formula & symmetry & case & theory & remark & result \\
\hline
Pt2Bi12Cr9Zn2Gd3O40 & R32, rhombohedral & - & ML-r2SCAN+U shifted to the HSE06 gap & - & Abbe number 14.0 \\
Mg2Ga2Y2C & C2/m, monoclinic & - & ML-r²SCAN & - & reflectance (650 nm) 51.7 % \\
Ca3TeO6 & R3, rhombohedral & - & ML-r²SCAN & - & electron Frohlich coupling 2.15 \\
MnGe3I6Br2 & P-1, triclinic & at 300 K & ML-r2SCAN+rVV10 & - & lattice thermal conductivity in 100 nm grains 0.61 W/(m K) \\
glassy Ti53Pd17Zr4B26 & - & - & ML-r²SCAN & a learned potential made the glass & mean bond length 2.689 Å \\
Ru3ZrSc2Si3 & Amm2, orthorhombic & - & ML-r²SCAN & - & interband ε2 (5 eV) 9.4 \\
CoNi3 & P21/m, monoclinic & - & ML-r²SCAN & - & lowest plasma frequency 6.05 eV \\
In0.125Ga0.875As0.8125P0.1875/Al0.75Ga0.25As on GaAs(110) & - & - & ML-HSE06 + SOC & - & predicted first layer's gap 1.32 eV \\